Surrogate-model predictions

| Compound | Functional | Remark | Result |
|---|---|---|---|
| LiCoO2 (10-14)/Si (100) | ML-r2SCAN+rVV10 | - | interface separation energy 1.99 J m-2 |
| Be (0001)/MoSi2 (001) | ML-r2SCAN+rVV10 | - | interface separation energy 2.39 J m-2 |
| Sr2Ru3O10 (100)/LaCuOS (001) | ML-r2SCAN+rVV10 | this method failed a lab check: work of separation | interface separation energy 1.15 J m-2 |
| GdGaO3 (001)/SrTiO3 (110) | ML-r2SCAN+rVV10 | - | interface separation energy 3.13 J m-2 |
| TlErS2 (0001)/RbYS2 (11-20) | ML-r2SCAN+rVV10 | - | interface separation energy 0.3 J m-2 |
| film of Au (111) on brookite-structured TiO2 (001) | ML-r2SCAN+rVV10 | this method failed a lab check: a work of adhesion's change between two substrates | work of interfacial separation per unit area 0.64 J m-2 |
| GdVO4 (100)/SnS2 (0001) | ML-r2SCAN+rVV10 | - | interface separation energy 0.34 J m-2 |
| Co2MnAl (100)/Ag (100) | ML-r2SCAN+rVV10 | - | interface separation energy 3.14 J m-2 |
| Nb5N6 (0001)/BaAgP (0001) | ML-r2SCAN+rVV10 | this method failed a lab check: work of separation | interface separation energy 1.77 J m-2 |
| MnPt (001)/TiW (100) [bcc (100)] | ML-r2SCAN+rVV10 | - | interface separation energy 4.25 J m-2 |
| PdHg (101)/PtIn2 (111) | ML-r2SCAN+rVV10 | - | interface separation energy 1.68 J m-2 |
| Zr5Si3 (10-10)/SnO (001) | ML-r2SCAN+rVV10 | this method failed a lab check: work of separation | interface separation energy 1.48 J m-2 |
| NdCd (100)/SrMg2As2 (0001) | ML-r2SCAN+rVV10 | this method failed a lab check: work of separation | interface separation energy 1.32 J m-2 |
| Ba(110) on Sn-ended Ti2SnC(0001) (211 MAX structure) | ML-r2SCAN+rVV10 | this method has passed no lab check, and failed one on pairs that react | work of interfacial separation per unit area 2.06 J m-2 |
| Pnma Sr2Sn(100) on P3221 SiO2(10-10) | ML-r2SCAN+rVV10 | - | interface separation energy 2.48 J m-2 |
| MgAg (110)/SrTiO3 (110) | ML-r2SCAN+rVV10 | this method failed a lab check: work of separation | interface separation energy 1.22 J m-2 |
| film of Pb (111) on Si-ended La2SiO5 (010) | ML-r2SCAN+rVV10 | this method failed a lab check: a work of adhesion's change between two substrates | work of interfacial separation per unit area 0.44 J m-2 |
| P4132 Ta3Al2C(100) on Im-3m Mo(110) | ML-r2SCAN+rVV10 | - | interface separation energy 4.72 J m-2 |
| Ti3InN (110)/Sr2GeSe4 (010) | ML-r2SCAN+rVV10 | this method failed a lab check: work of separation | interface separation energy 2.3 J m-2 |
| Pd4Se (110)/ZrGe (110) | ML-r2SCAN+rVV10 | - | interface separation energy 3.48 J m-2 |
| YGe3 (010)/MoN (10-10) | ML-r2SCAN+rVV10 | - | interface separation energy 2.65 J m-2 |
| BaTe3 (100)/Sr2NI (10-14) | ML-r2SCAN+rVV10 | - | interface separation energy 0.63 J m-2 |
| Fd-3m YPt2(100) on P42/mmc PtS(101) | ML-r2SCAN+rVV10 | this method failed a lab check: work of separation | interface separation energy 2.62 J m-2 |
| Al (110)/TaSi2 (10-11) | ML-r2SCAN+rVV10 | - | interface separation energy 2.38 J m-2 |